Estimates, from a fitted model

For each compound: ML-estimated elastic modulus E [GPa]; ML-estimated θ_D [kelvin]; ML-estimated linear expansion coefficient [10⁻⁶/K]
Yb₀.₁S₀.₉ | 22.7 186 20
Co1 O4 V1 | 145 515 9
yttrium zirconate | 233 582 9
IrP₂.₆₄Sb₀.₃₆ | 271 437 5.3
B1 H9 O3 P1 | 15.9 301 30
Ti₀.₈₅Zr₀.₁₅ (#194) | 111 354 8
Ti0.2V0.8C | 473 939 8
SrZnGe | 84 294 16
Pt₀.₅₅Cr₀.₄₅ | 301 363 10
Gd₀.₀₁Zn₂.₉₉P₂ (#164) | 90 326 14
N2 W1 Y1 | 350 504 7.5
Ga12 Gd5 Mg5 Ni4 Si6 | 125 342 13
BaSrGe | 37.8 188 17
Ba1 Mg2 Mn1 Si2 | 88 331 14
Ti0.65Ta0.1067O0.0033V0.24C (Fm-3m) | 472 818 8
Fe2 O8 Ru1 Ta1 | 227 523 6.2
O₀.₄Mo₀.₆Si₂ | 323 692 8
Cu0.97Ge0.03 | 134 344 17
Ti3Si0.7Ge0.3C2 | 325 753 9
Gd5Si2.3Ge1.7 | 108 271 11
Pt0.89Rh0.11 | 186 244 9
LuRu1.84Os0.16 | 163 264 9
C6 O10 Sr1 | 28.6 297 20
Fe₂.₇Sn₁.₃N₀.₉₅ | 148 314 14